# Approximate values from a learned model for materials that may not exist (not first-principles results)

BaHgMnWO6 in F-43m by ML-r2SCAN+U → separation of the two highest valence bands in the VBM spin channel 0.00 eV